At the ML-HSE06+SOC level, ZnS0.1875Te0.8125/GaAs0.5625Sb0.4375 (substrate: InP(001)) (remark: this method failed a lab check) shows a band offset CBM(GaAs0.5625Sb0.4375) − CBM(ZnS0.1875Te0.8125) of -0.7 eV.
At the ML-HSE06+SOC level, Al0.125Ga0.875P0.625Sb0.375/Al0.4375Ga0.5625As on GaAs(001) (remark: this method failed a lab check) shows a band offset CBM(Al0.4375Ga0.5625As) − CBM(Al0.125Ga0.875P0.625Sb0.375) of 0.0 eV.
At the ML-HSE06+SOC level, In0.6875Al0.3125P/Ge (substrate: GaAs(110)) (remark: this method failed a lab check) shows a band offset CBM(Ge) − CBM(In0.6875Al0.3125P) of -0.2 eV.
According to ML-HSE06+SOC, AlSb/Al0.3125Ga0.6875N (substrate: ZnO(0001)) (remark: this method failed a lab check) has a band offset CBM(Al0.3125Ga0.6875N) − CBM(AlSb) of 0.2 eV.
According to ML-HSE06+SOC, GaSb/In0.9375Al0.0625P on InP(001) (remark: this method failed a lab check) has a band offset CBM(In0.9375Al0.0625P) − CBM(GaSb) of -0.5 eV.
According to ML-HSE06+SOC, InSb/CdSe0.3125Te0.6875 (substrate: InAs(001)) (remark: this method failed a lab check) has a band offset CBM(CdSe0.3125Te0.6875) − CBM(InSb) of -0.1 eV.
According to ML-HSE06+SOC, In0.6875Ga0.3125As/GaAs (substrate: GaAs(001)) (remark: this method failed a lab check) has a band offset CBM(GaAs) − CBM(In0.6875Ga0.3125As) of 0.5 eV.
At the ML-HSE06+SOC level, ZnTe/MgS0.25Se0.5625Te0.1875 (substrate: In0.375Ga0.625As(001)) (remark: this method failed a lab check) shows a band offset CBM(MgS0.25Se0.5625Te0.1875) − CBM(ZnTe) of -0.4 eV.
At the ML-HSE06+SOC level, In0.375Ga0.625P/Al0.625Ga0.375As0.4375P0.5625 on GaAs(001) (remark: this method failed a lab check) shows a band offset CBM(Al0.625Ga0.375As0.4375P0.5625) − CBM(In0.375Ga0.625P) of -0.2 eV.
According to ML-HSE06+SOC, Hg0.5625Cd0.4375Se/Cd0.1875Mg0.8125S on CdS(001) (remark: this method failed a lab check) has a band offset CBM(Cd0.1875Mg0.8125S) − CBM(Hg0.5625Cd0.4375Se) of 1.7 eV.
At the ML-HSE06+SOC level, GaAs0.5Sb0.5/In0.8125Al0.1875P0.625Sb0.375 (substrate: In0.25Al0.75As(001)) (remark: this method failed a lab check) shows a band offset CBM(In0.8125Al0.1875P0.625Sb0.375) − CBM(GaAs0.5Sb0.5) of 0.0 eV.
According to ML-HSE06+SOC, In0.125Ga0.875N/In0.25Ga0.75N (substrate: Cd0.125Zn0.875O(0001)) (remark: this method failed a lab check) has a band offset CBM(In0.25Ga0.75N) − CBM(In0.125Ga0.875N) of -0.3 eV.
At the ML-HSE06+SOC level, GaSb/Ga0.875Al0.125As0.375Sb0.625 on GaSb(001) (remark: this method failed a lab check) shows a band offset CBM(Ga0.875Al0.125As0.375Sb0.625) − CBM(GaSb) of -0.3 eV.
According to ML-HSE06+SOC, In0.0625Al0.375Ga0.5625Sb/Al0.875Ga0.125As0.125Sb0.875 (substrate: GaSb(001)) (remark: this method failed a lab check) has a band offset CBM(Al0.875Ga0.125As0.125Sb0.875) − CBM(In0.0625Al0.375Ga0.5625Sb) of 0.1 eV.
According to ML-HSE06+SOC, In0.4375Ga0.5625As0.75P0.25/InAs0.25P0.75 (substrate: InP(001)) (remark: this method failed a lab check) has a band offset CBM(InAs0.25P0.75) − CBM(In0.4375Ga0.5625As0.75P0.25) of 0.1 eV.
At the ML-HSE06+SOC level, In0.6875Al0.0625Ga0.25As/In0.5Al0.5As0.875Sb0.125 on InSb(001) (remark: this method failed a lab check) shows a band offset CBM(In0.5Al0.5As0.875Sb0.125) − CBM(In0.6875Al0.0625Ga0.25As) of 0.5 eV.
According to ML-HSE06+SOC, Al0.6875Ga0.3125P0.0625Sb0.9375/InAs (substrate: AlAs0.25Sb0.75(001)) (remark: this method failed a lab check) has a band offset CBM(InAs) − CBM(Al0.6875Ga0.3125P0.0625Sb0.9375) of -1.3 eV.
According to ML-HSE06+SOC, GaAs/In0.5Al0.5As0.5P0.5 (substrate: InP(001)) (remark: this method failed a lab check) has a band offset CBM(In0.5Al0.5As0.5P0.5) − CBM(GaAs) of 0.5 eV.
At the ML-HSE06+SOC level, GaAs/Al0.6875Ga0.3125As0.5625Sb0.4375 (substrate: GaAs(110)) (remark: this method failed a lab check) shows a band offset CBM(Al0.6875Ga0.3125As0.5625Sb0.4375) − CBM(GaAs) of 0.0 eV.
According to ML-HSE06+SOC, Hg0.5Cd0.5Te/Cd0.875Mg0.125Se0.1875Te0.8125 (substrate: CdTe(001)) (remark: this method failed a lab check) has a band offset CBM(Cd0.875Mg0.125Se0.1875Te0.8125) − CBM(Hg0.5Cd0.5Te) of 0.5 eV.
At the ML-HSE06+SOC level, GaP0.9375Sb0.0625/AlP (substrate: GaAs(110)) (remark: this method failed a lab check) shows a band offset CBM(AlP) − CBM(GaP0.9375Sb0.0625) of -0.3 eV.
At the ML-HSE06+SOC level, GaSb/In0.4375Al0.5625Sb (substrate: InP(001)) (remark: this method failed a lab check) shows a band offset CBM(In0.4375Al0.5625Sb) − CBM(GaSb) of -0.1 eV.
According to ML-HSE06+SOC, Al0.8125Ga0.1875As/In0.8125Ga0.1875P on InP(001) (remark: this method failed a lab check) has a band offset CBM(In0.8125Ga0.1875P) − CBM(Al0.8125Ga0.1875As) of -0.3 eV.
At the ML-HSE06+SOC level, In0.75Al0.25P0.9375Sb0.0625/AlAs0.5625P0.4375 (substrate: GaAs(001)) (remark: this method failed a lab check) shows a band offset CBM(AlAs0.5625P0.4375) − CBM(In0.75Al0.25P0.9375Sb0.0625) of -0.2 eV.